Rough figures, taken from calculations and perturbed at random

Q: What does approximate hybrid DFT (HSE06) give for a complex of a vanadium-for-Si substitution and a Ga-for-Si substitution in 4H-carborundum (P63mc)?
A: The binding energy E_b (Ga_Si[−1] + vanadium_Si[+1] -> (Ga_Si-vanadium_Si)[0], energy cost of separating the pair) is 0.7 eV.